Estimates for ideal, clean interfaces

LaMg(110) (Pm-3m) deposited on LaAlO3(11-20) (R-3c) | ML-estimated r2SCAN+rVV10 (remark: this method failed a lab check: work of separation) | ideal work of separation 2.3 J m⁻²
Nb5N6(0001) (P63/mcm) deposited on LaH2(111) (Fm-3m) | ML-estimated r2SCAN+rVV10 | ideal work of separation 1.4 J m⁻²
Cmc21 Zn2PN3(100) on Pnma PbBr2(001) | ML-estimated r2SCAN+rVV10 | ideal work of separation 0.5 J m⁻²
MgCu2(100) (Fd-3m) deposited on ZnP2(001) (P43212) | ML-estimated r2SCAN+rVV10 (remark: this method failed a lab check: work of separation) | ideal work of separation 1.8 J m⁻²
Zr3Si(100) (P42/n) deposited on YIr2(100) (Fd-3m) | ML-estimated r2SCAN+rVV10 | ideal work of separation 4.4 J m⁻²
I4/mmm K2MgH4(001) on C2/m As2Te3(100) | ML-estimated r2SCAN+rVV10 | ideal work of separation 0.2 J m⁻²
Cu3Au(111)–molybdite-type MoO3(100) interface | ML-estimated r2SCAN+rVV10 (remark: this method failed a lab check: a work of adhesion's change between two substrates) | ideal work of separation 0.8 J m⁻²
Zn(0001)–orthorhombic perovskite-type NaTaO3(120) interface | ML-estimated r2SCAN+rVV10 (remark: this method failed a lab check: a work of adhesion's change between two substrates) | ideal work of separation 0.4 J m⁻²
Fm-3m Pt(110) on P63/mmc PtSn(10-11) | ML-estimated r2SCAN+rVV10 | ideal work of separation 3.5 J m⁻²
K2PtCl4(201) (P4/mmm) deposited on SrMg2As2(10-11) (P-3m1) | ML-estimated r2SCAN+rVV10 | ideal work of separation 0.3 J m⁻²
YH2(111) (Fm-3m) deposited on Fe2O3(01-12) (R-3c) | ML-estimated r2SCAN+rVV10 (remark: this method failed a lab check: work of separation) | ideal work of separation 1.8 J m⁻²
NiSb2(101) (Pnnm) deposited on CuI(110) (F-43m) | ML-estimated r2SCAN+rVV10 (remark: this method failed a lab check: work of separation) | ideal work of separation 0.6 J m⁻²
ScPt(110) (Pm-3m) deposited on BaTiO3(110) (P4mm) | ML-estimated r2SCAN+rVV10 (remark: this method failed a lab check: work of separation) | ideal work of separation 1.9 J m⁻²
InGaN2(010) (Pmc21) [wurtzite (10-10)] deposited on ScAl3C3(10-10) (P63/mmc) | ML-estimated r2SCAN+rVV10 | ideal work of separation 1.9 J m⁻²
LiBr(110) (Fm-3m) deposited on RbF(100) (Fm-3m) | ML-estimated r2SCAN+rVV10 | ideal work of separation 0.3 J m⁻²
PtCoO2(01-12) (R-3m) deposited on TaB2(10-11) (P6/mmm) | ML-estimated r2SCAN+rVV10 | ideal work of separation 2.3 J m⁻²
Ru(10-10) (P63/mmc) deposited on TiSb2(110) (I4/mcm) | ML-estimated r2SCAN+rVV10 | ideal work of separation 3.6 J m⁻²
PtSn(10-10) (P63/mmc) deposited on SrSn(111) (Cmcm) | ML-estimated r2SCAN+rVV10 | ideal work of separation 1.5 J m⁻²
AlP(100) (F-43m) deposited on Cu3VS4(100) (P-43m) | ML-estimated r2SCAN+rVV10 | ideal work of separation 1.2 J m⁻²
PrScO3(101) (Pnma) deposited on ZnCr2O4(100) (Fd-3m) | ML-estimated r2SCAN+rVV10 | ideal work of separation 2.7 J m⁻²
R-3m Ti8C5(0001) on Fm-3m LaMg3(111) | ML-estimated r2SCAN+rVV10 | ideal work of separation 2.7 J m⁻²
Be(0001) on Zr-ended SrZrO3(010) (orthorhombic perovskite structure) | ML-estimated r2SCAN+rVV10 (remark: this method failed a lab check: a work of adhesion's change between two substrates) | ideal work of separation 1.2 J m⁻²
C2/m TiO(20-1) on I-42m Cu2CdSiTe4(001) | ML-estimated r2SCAN+rVV10 (remark: this method failed a lab check: work of separation) | ideal work of separation 1.5 J m⁻²
Co2Si(101) (Pnma) deposited on V(111) (Im-3m) | ML-estimated r2SCAN+rVV10 | ideal work of separation 5.3 J m⁻²
PtSi(011) (Pnma) deposited on Ta2O5(111) (C2/c) | ML-estimated r2SCAN+rVV10 (remark: this method failed a lab check: work of separation) | ideal work of separation 1.2 J m⁻²
Pm-3m YAg(110) on P-4m2 InGaSb2(112) [zincblende (110)] | ML-estimated r2SCAN+rVV10 (remark: this method failed a lab check: work of separation) | ideal work of separation 1.8 J m⁻²
P63/mcm Nb5N6(0001) on P-31m Ta2N(0001) | ML-estimated r2SCAN+rVV10 | ideal work of separation 2.9 J m⁻²
LiF(100) (Fm-3m) deposited on Ca3Ti2O7(100) (Cmc21) | ML-estimated r2SCAN+rVV10 | ideal work of separation 0.7 J m⁻²
PtSi(100) (Pnma) deposited on Pd3Sn(100) (Pm-3m) | ML-estimated r2SCAN+rVV10 | ideal work of separation 3.6 J m⁻²
NbSb2(20-1) (C2/m) deposited on HfSi2(010) (Cmcm) | ML-estimated r2SCAN+rVV10 | ideal work of separation 2.5 J m⁻²
MnAl(001) (P4/mmm) deposited on NbGe2(0001) (P6222) | ML-estimated r2SCAN+rVV10 | ideal work of separation 3.7 J m⁻²
Cmcm Pd3Te2(010) on Fm-3m Rb2Se(110) | ML-estimated r2SCAN+rVV10 (remark: this method failed a lab check: work of separation) | ideal work of separation 0.8 J m⁻²